Machine-learning estimates, not calculations

polar orthorhombic hafnium oxide (space group No. 29), pair made of Hf-site W and Hf-site W
functional: ML-predicted HSE06
remark: shallow levels aren't counted
E(2+/+) - E_VBM: 3.34 eV

alpha-alumina, pair made of Al-site Ag and a N interstitial
functional: surrogate HSE06
remark: shallow levels aren't counted
E(0/-) - E_VBM: 2.51 eV

4H-silicon carbide (space group No. 186), pair made of C-site Au and Si-site F
functional: estimated HSE06
pair binding energy (positive means attraction) for (Au_C-F_Si)^{+} formed from Au_C^{0} + F_Si^{+}: 3.21 eV

HZO (space group No. 7), pair made of a Be interstitial and interstitial O, compositionally ordered alloy
functional: ML-estimated HSE06
pair binding energy (positive means attraction) for (Be_i-O_i)^{0} formed from Be_i^{2+} + O_i^{2-}: 1.21 eV

baddeleyite (zirconia), pair made of Zr-site La and a Cu interstitial
functional: estimated HSE06
pair binding energy (positive means attraction) for (La_Zr-Cu_i)^{+} formed from La_Zr^{-} + Cu_i^{2+}: 0.57 eV

silicon-I, pair made of a substitutional Se dopant and a Cr interstitial
functional: surrogate HSE06
pair binding energy (positive means attraction) for neutral pair from neutral constituents: 0.98 eV

zircon-type hafnium silicate, pair made of Si-site Be and Hf-site Cd
functional: surrogate HSE06
pair binding energy (positive means attraction) for (Be_Si-Cd_Hf)^{3-} formed from Be_Si^{-} + Cd_Hf^{2-}: -0.26 eV

wurtzite aluminum nitride (space group No. 186), pair made of Al-site Zr and a Ni interstitial
functional: ML-predicted HSE06
pair binding energy (positive means attraction) for p-type limit, E_F = E_v: -1.19 eV

α-quartz SiO2 (space group P3221), Ca on Si's site next to P on O's site
functional: ML-HSE06
remark: shallow levels aren't counted
E(2-/3-) - E_VBM: 6.22 eV

wurtzite gallium nitride (space group No. 186), pair made of Ga-site Ti and a Cr interstitial
functional: ML-estimated HSE06
remark: shallow levels aren't counted
E(4+/3+) - E_VBM: 0.08 eV

hexagonal boron nitride, Co interstitial migration, charge state 0
functional: surrogate HSE06
migration barrier: 0.13 eV